Machine-learning estimates, not calculations

We ran surrogate r2SCAN+rVV10 on R-3c Ga2O3(10-11) on I-42d SiO2(100) and found that its work of separation W_sep is 2.11 J m-2.